# Properties predicted by machine learning for known or invented materials (not simulated directly)

[ML-GW (G0W0 from r²SCAN)] La3Rb3Si3Se8S4 (Pm, no. 6): estimated band gap in the presence of spin-orbit coupling = 3.87 eV
[ML-HSE06] V2Fr4Cl5F5 (P-1, no. 2): estimated band gap in the presence of spin-orbit coupling = 3.31 eV
[ML-r²SCAN] Zn3Nb (Pmmn, no. 59): estimated band gap in the presence of spin-orbit coupling = 0.00 eV
[ML-r²SCAN+rVV10] TaBaRbSe4 (P21/m, no. 11): estimated band gap in the presence of spin-orbit coupling = 2.27 eV